Surrogate-model predictions

compound & space group & case & functional & result \\
\hline
cubic Sc2O3 & - & Ge-Ge pair (Ge_{Sc}–Ge_{Sc}) & surrogate hybrid DFT (HSE06) & binding energy of the complex ((Ge_{Sc}–Ge_{Sc})⁻² from Ge_{Sc}⁻¹ + Ge_{Sc}⁻¹, > 0 is attractive) 0.16 eV \\
BN & F-43m & C on N's site next to Ta on B's site & ML-hybrid DFT (HSE06) & binding energy of the complex (p-type limit, EF = Ev, > 0 is attractive) 0.83 eV \\
m-HfO2 & - & As-N pair (As_{O}–N_{i}) & estimated hybrid DFT (HSE06) & binding energy of the complex ((As_{O}–N_{i})⁺⁸ from As_{O}⁺⁵ + N_{i}⁺³, > 0 is attractive) -1.57 eV \\
4H-SiC & - & Be-Li pair (Be_{Si}–Li_{i}) & ML-predicted hybrid DFT (HSE06) & binding energy of the complex (p-type limit, EF = Ev, > 0 is attractive) 1.11 eV \\